* LiAl2AsS2 (No. 8): ML-r2SCAN+rVV10 formation energy -1.12 eV per atom
* La3Zn3In (Cmcm), (130) surface: ML-RPBE adsorption energy of H by RPBE -0.69 eV
* Ba6La4Lu3Sb11 (No. 146): ML-r2SCAN+rVV10 (remark: without LO-TO splitting) highest zone-center phonon 149 cm⁻¹
* Sr8P2N3 (No. 12): ML-DFT-r2SCAN estimated band gap 0.00 eV